Estimates, from a fitted model

Columns: ML-estimated band gap E_g [electronvolts]; ML-estimated volume per atom [Å³ per atom]
Li3SrZrN3 is 2.48 12.5
ReOSe is 1.02 15.3
K₁.₂Rb₀.₈Ga₃CuSe₆ is 1.89 27
Cs₂RbLaCl₆ is 6.59 39
Ba₂SmInSe₄O (space group Cmc2₁, no. 36) is 2.41 27
In₁.₉₄Cu₀.₀₆Se₂.₈₅ is 1.53 28
Cs₅Bi(AsSe₃)₄ is 1.42 34
CuBi(InSe₃)₂ (space group P3̄1c, no. 163) is 0.97 26
NiPdSe2 is 0.05 17.1
Mo₈N₂.₃O₂₀.₇ is 2.26 13.7
Ge0.91Sn0.09 is 0.49 24
Ti₄In₂ZnCu₅O₁₇ is 1.94 10.4
In0.06Ga0.8As0.94P0.2 is 1.36 22
Sr₂Mn₂(SeO₅)₃ is 2.37 13.4
MnSe3F (space group P21/c) is 1.65 22
Fe₁.₇₈Ti₀.₂₂S₂.₉ is 0.40 16.1
SiTe₁.₆Se₀.₄ (space group Ibam, no. 72) is 1.24 32
NiCsS₃ is 1.31 26
InAg(WS₄)₂ (space group P2/c, no. 13) is 1.53 21
Li₄W₀.₈Mo₀.₂O₅ (space group P1̄, no. 2) is 3.72 9.0
Mg2Pt4O9F2 (space group C2/m) is 2.12 11.2
ordered Mg₂Si₀.₂₅Sn₀.₇₅ is 0.44 25
SrTaPO2 is 1.27 15.9
O₀.₉C₀.₁ is 4.12 14.6